Estimates, from a fitted model

For each compound: ML-estimated ΔH_f [eV per atom]; ML-estimated elastic modulus [GPa]; ML-estimated melting point [K]; ML-estimated bulk modulus K [GPa]
Sc17Ga3Ir5: -0.73 110 1567 90
AlB4N5: -1.33 490 1788 270
B3Eu: -0.52 210 2377 120
Mn3Bi2(SiO4)3: -2.36 120 1408 90
Te2N2O: 0.17 29 588 19
CrNi: 0.02 280 1718 190
Zr0.94Mn0.06O2: -3.69 240 2525 190
K3BaTb3WS10: -1.81 44 1369 32